Surrogate-model predictions

With estimated HSE06, we obtain for the Ga_Zn–Ga_Zn center in zinc-blende ZnSe [No. 216] a pairing energy (Fermi level at the valence band maximum, positive means attraction) of -0.23 eV.
With ML-HSE06, we obtain for S_i diffusion in zinc-blende gallium(III) arsenide [No. 216] (doubly positive) a migration barrier of 1.29 eV.
Calculations on the Ba_Al–B_Al center in rhombohedral LAO with ML-HSE06 (remark: shallow levels aren't counted) yield an E_CBM - E(0/+1) of 4.13 eV.
With ML-HSE06, we obtain for the Ni_i–Li_i center in B1 magnesia (remark: shallow levels aren't counted) an E(−1/0) - E_VBM of 6.54 eV.